A fitted model's guesses for possibly hypothetical materials

Q: What does ML-r2SCAN give for Nb₂Ni₃Pt₂ [C2/m, monoclinic]?
A: The unscreened plasma energy (minimum over polarisation directions) is 2.82 eV.

Task: estimate the ML-r2SCAN result for Co₈Sn₂Sb [Immm, orthorhombic].
Answer: unscreened plasma energy (minimum over polarisation directions) 3.97 eV

Task: estimate the ML-r2SCAN result for YCuAl₆ [P4/mmm, tetragonal].
Answer: unscreened plasma energy (minimum over polarisation directions) 3.49 eV

Task: estimate the ML-r2SCAN result for InZr₄Co₅ [P4/mmm, tetragonal].
Answer: unscreened plasma energy (minimum over polarisation directions) 2.09 eV

Q: What does ML-r2SCAN give for SrPd₂Zn [Pmmn, orthorhombic]?
A: The unscreened plasma energy (minimum over polarisation directions) is 2.98 eV.

Q: What does ML-r2SCAN+rVV10 give for TiMnAuP [Cm, monoclinic]?
A: The unscreened plasma energy (minimum over polarisation directions) is 1.98 eV.

Task: estimate the ML-r2SCAN result for Ba₂Au₃SnSi₄ [P-4m2, tetragonal].
Answer: unscreened plasma energy (minimum over polarisation directions) 2.00 eV

Task: estimate the ML-r2SCAN result for Ti₆In₂P [P3m1, trigonal].
Answer: unscreened plasma energy (minimum over polarisation directions) 1.41 eV

Task: estimate the ML-r2SCAN result for HfCu₆Au₂ [P4₂/mnm, tetragonal].
Answer: unscreened plasma energy (minimum over polarisation directions) 3.84 eV

Q: What does ML-r2SCAN give for Ca₂RhNi₃Zn₄ [P-4m2, tetragonal]?
A: The unscreened plasma energy (minimum over polarisation directions) is 3.17 eV.

Task: estimate the ML-r2SCAN result for TiW₂Ru₅B₂ [P4/mbm, tetragonal].
Answer: unscreened plasma energy (minimum over polarisation directions) 1.40 eV

Task: estimate the ML-r2SCAN result for W₂PtIr₉ [P4/mmm, tetragonal].
Answer: unscreened plasma energy (minimum over polarisation directions) 3.68 eV

Q: What does ML-r2SCAN give for V₅Y₄Pt [Immm, orthorhombic]?
A: The unscreened plasma energy (minimum over polarisation directions) is 1.51 eV.

Q: What does ML-r2SCAN give for Y₂CoSi₅Pd₄Rh₂ [P4/mmm, tetragonal]?
A: The unscreened plasma energy (minimum over polarisation directions) is 3.03 eV.

Task: estimate the ML-r2SCAN result for Nb₆PdAl₂ [Pmm2, orthorhombic].
Answer: unscreened plasma energy (minimum over polarisation directions) 2.35 eV

Q: What does ML-r2SCAN give for LaRh₃Pd₂ [P6/mmm, hexagonal]?
A: The unscreened plasma energy (minimum over polarisation directions) is 4.38 eV.